Compound & Method & Remark & Young's modulus [GPa] \\
\hline
amorphous W63H32Ba5 at 2.415 g/cm³ & ML-r²SCAN+rVV10 & a learned potential made the glass & 197 \\
Si19.7Ca14.5La9.4Al3.3O13.3N39.8 glass & ML-r²SCAN+rVV10 & a learned potential made the glass & 114 \\
amorphous W57Sn22H8Ca13 at 2.221 g/cm³ & ML-r²SCAN+rVV10 & a learned potential made the glass & 105 \\
Ti24Ta6.3Pb3O66.7 glass & ML-r²SCAN+rVV10 & a learned potential made the glass & 102 \\
Hf/Ti-doped P2O5 glass (9 cation % Hf and 5 cation % Ti) & ML-r²SCAN+rVV10 & a learned potential made the glass & 61 \\
amorphous Sb60As14Te18S8 & ML-r²SCAN+rVV10 & a learned potential made the glass & 28.0 \\
Si19.6Hf18.8O30.8N30.8 glass & ML-r²SCAN+rVV10 & a learned potential made the glass & 152 \\
amorphous Lu$_{0.83}$Si$_{0.17}$O$_{0.712}$N$_{0.582}$ & ML-r²SCAN+rVV10 & a learned potential made the glass & 125 \\
Al26.8Si11O62.2 glass & ML-r²SCAN+rVV10 & a learned potential made the glass & 123 \\
germanium-arsenic-antimony-tellurium glass (30 at.% Ge, 26 at.% As, 8 at.% Sb and 36 at.% Te) & ML-r²SCAN+rVV10 & a learned potential made the glass & 28.8 \\
(Si0.76Zr0.16Ti0.08)O2 glass & ML-r²SCAN+rVV10 & a learned potential made the glass & 66 \\
amorphous As24Te44Se32 & ML-r²SCAN+rVV10 & a learned potential made the glass & 17.0 \\
B26.8Hf6Sn4.9O62.2 glass & ML-r²SCAN+rVV10 & a learned potential made the glass & 59 \\
glassy cobalt-aluminum-boron (74 at.% Co, 15 at.% Al and 11 at.% B) & ML-r2SCAN & a learned potential made the glass; the modulus is about 15% above a fully relaxed glass's & 159 \\
W18.1Al11.1O70.8 glass & ML-r²SCAN+rVV10 & a learned potential made the glass & 47.4 \\
Hf13.6Ta10Al9.7O66.7 glass & ML-r²SCAN+rVV10 & a learned potential made the glass & 131 \\